Compound, Space group, Method, Predicted band gap [eV]
Zr2In3Sn3Cl17, Pnma, ML-HSE06 hybrid DFT, 3.29